Rough figures, taken from calculations and perturbed at random

Formula & Space group & System & Theory & Remark & Result \\
\hline
magnesium oxide & - & $\mathrm{Vac_{Mg}}$-$\mathrm{Na_{Mg}}$ pair & approximate HSE06 & - & binding energy E$_{b}$ for $\mathrm{Na_{Mg}}$ (q = -1) + $\mathrm{Vac_{Mg}}$ (q = -1) -> ($\mathrm{Na_{Mg}}$–$\mathrm{Vac_{Mg}}$) (q = -2) (> 0 is attractive) 0.17 eV \\
monoclinic ZrO2 & P21/c & N on O's site next to Y on Zr's site & approximate HSE06 & - & binding energy E$_{b}$ for $\mathrm{N_{O}}$ (q = +5) + $\mathrm{Y_{Zr}}$ (q = -1) -> ($\mathrm{N_{O}}$–$\mathrm{Y_{Zr}}$) (q = +4) (> 0 is attractive) 1.17 eV \\
gallium nitride & - & $\mathrm{F_{i}}$-$\mathrm{F_{i}}$ pair & approximate HSE06 & F_i can rearrange into a lower defect & binding energy E$_{b}$ for $\mathrm{F_{i}}$ (q = -1) + $\mathrm{F_{i}}$ (q = -1) -> ($\mathrm{F_{i}}$–$\mathrm{F_{i}}$) (q = -2) (> 0 is attractive) 0.1 eV \\
diamond (carbon) & - & $\mathrm{Vac_{C}}$-$\mathrm{Sn_{C}}$ pair & approximate HSE06 & - & binding energy E$_{b}$ for neutral defects (> 0 is attractive) 9.39 eV \\
sinoite (disilicon dinitride oxide) & - & $\mathrm{B_{Si}}$-$\mathrm{B_{Si}}$ pair & approximate HSE06 & the host may rearrange around B_Si–B_Si(+1) & binding energy E$_{b}$ for Fermi energy at the valence band edge (> 0 is attractive) 1.66 eV \\
silicon & - & $\mathrm{N_{Si}}$-$\mathrm{Au_{Si}}$ pair & approximate HSE06 & - & binding energy E$_{b}$ for $\mathrm{Au_{Si}}$ (q = 0) + $\mathrm{N_{Si}}$ (q = 0) -> ($\mathrm{Au_{Si}}$–$\mathrm{N_{Si}}$) (q = 0) (> 0 is attractive) 2.05 eV \\
ferroelectric orthorhombic hafnium oxide & - & $\mathrm{Ti_{Hf}}$-$\mathrm{F_{O}}$ pair & approximate HSE06 & - & binding energy E$_{b}$ for neutral defects (> 0 is attractive) 2.55 eV \\
4H-SiC & P63mc & O on C's site next to a vacancy of C & approximate HSE06 & - & binding energy E$_{b}$ for $\mathrm{O_{C}}$ (q = +2) + $\mathrm{Vac_{C}}$ (q = 0) -> ($\mathrm{O_{C}}$–$\mathrm{Vac_{C}}$) (q = +2) (> 0 is attractive) 0.94 eV \\